Read every value below as a machine-learned estimate of what the stated method would give, not as a calculation or measurement. Some random noise has been added.

The table lists the surrogate r2SCAN segregation energy (energy change on moving the dopant from inside the semiconductor to its most stable interface site) for an interstitial vanadium atom at the Yb/Ge(111) interface (remark: an idealized interface) as -2.9 eV.
With surrogate r2SCAN, the interfacial segregation energy for the amorphous Nb2O5/Si(001) heterointerface hosting an extra H atom between lattice sites (remark: an idealized interface; a learned potential made the glass) is -1.68 eV.
In the surrogate r2SCAN description of a single Be atom replacing Si at the interface between Pt2Si and SiGe(001) (remark: an idealized interface), the bulk-to-interface transfer energy (dopant energy at the best interface site minus that in the semiconductor) is about -1.01 eV.
Using surrogate r2SCAN, we find that the interface segregation energy (referenced to the dopant inside the semiconductor, negative if the best interface site attracts it) for the Rh2Sn/Si(111) heterointerface hosting the Au_i defect (remark: an idealized interface) is -2.8 eV.
Surrogate r2SCAN predicts the segregation energy (final minus initial energy as the dopant leaves the semiconductor interior for the best interface site) for the Cr_i defect at the boundary between Si(001) and a film of CoAl (remark: an idealized interface) to be -1.7 eV.
Surrogate r2SCAN puts the interfacial dopant segregation energy for an interstitial Zr atom sitting between the Nb3Ge film and the Si(001) surface (remark: an idealized interface) at -3.5 eV.
In this work, the dopant segregation energy for the As_Si substitutional defect at the plane of contact between TaRh3 and Si(001) (remark: an idealized interface) at the surrogate r2SCAN level is about -1.08 eV.
Here the interfacial dopant segregation energy for interstitial O placed at the ZrSi-on-Ge(001) interface (remark: an idealized interface) is given by surrogate r2SCAN as -2.07 eV.
The surrogate r2SCAN number for the segregation energy (negative when the best interface site is more stable than a site inside the semiconductor) of an extra Nb atom between lattice sites at the boundary between SiGe(001) and a film of Cr (remark: an idealized interface) is about -2.09 eV.
Question: For the Sb_Si substitutional defect at the junction of Pb and Si(001) (remark: an idealized interface), what is the best-site segregation energy in surrogate r2SCAN? Answer: -1.1 eV.
Going by surrogate r2SCAN, the segregation energy (dopant energy at the best interface site minus that inside the semiconductor) for the Hf_i defect at the buried interface of AuSn-covered Si(001) (remark: an idealized interface) should be about -2.1 eV.
